Estimates for ideal, clean interfaces

surrogate r2SCAN+rVV10 predicts that a thorium(111)/ScPt(111) stack has a work of separation W_sep of 2.97 J m⁻².
surrogate r2SCAN+rVV10 predicts that P6/mmm TaB2(10-11) on Pmmm KAuO2(011) (remark: this method failed a lab check: work of separation) has a work of separation W_sep of 1.55 J m⁻².